Every entry in this file is a machine-learned estimate of what the listed functional would return, not a calculated or measured result. Some random noise has been added.

For LaOs2 on Si(111) with the Co_i defect at the interface (remark: an idealized interface), ML-predicted r2SCAN gives the segregation energy (negative when the best interface site is more stable than a site inside the semiconductor) as about -1.81 eV.
With the ML-predicted r2SCAN functional, the segregation energy per atom (most stable interface position minus a position inside the semiconductor) for the Cu interstitial at the boundary between Si(111) and a film of Pt2Si (remark: an idealized interface) works out to -1.5 eV.
For the O_i defect sitting between the Cu2As film and the Si(001) surface (remark: an idealized interface), the interfacial segregation energy (energy at the preferred interface site, taking the semiconductor interior as zero) at the ML-predicted r2SCAN level of theory is -0.1 eV.
As for interstitial Al at the junction of Sn and Si(111) (remark: an idealized interface), the best-site segregation energy (interface minus semiconductor interior) with ML-predicted r2SCAN comes out at -2.1 eV.
This section concerns the Cr_i defect at the junction of CoSi2 and SiGe(110) (remark: an idealized interface), whose segregation energy (energy change on moving the dopant from inside the semiconductor to its most stable interface site) in ML-predicted r2SCAN is -3.3 eV.
For a system consisting of Cr3Ga (relaxed from COD 1524415) on Si(110) with the As-on-Si substitution at the interface (remark: an idealized interface), the ML-predicted r2SCAN interface segregation energy (lowest-energy interface site minus semiconductor bulk site) is -1.02 eV.
